Estimates for ideal, clean interfaces

Zr (10-11) (P63/mmc)/Ag3Sn (021) (Pmmn) junction
functional: ML-estimated r²SCAN+rVV10
ideal work of separation: 2.85 J m-2

Au (001) deposited on PbF2 (111)
functional: ML-estimated r²SCAN+rVV10
remark: this method failed a lab check: a work of adhesion's change between two substrates
ideal work of separation: 0.61 J m-2

ScNbO4 (11-1) (P2/c)/K2PtCl6 (100) (Fm-3m) junction
functional: ML-estimated r²SCAN+rVV10
ideal work of separation: 0.4 J m-2

Zr (0001) deposited on Nb-terminated NbB2 (0001)
functional: ML-estimated r²SCAN+rVV10
remark: this method has passed no lab check, and failed one on pairs that react
ideal work of separation: 4.58 J m-2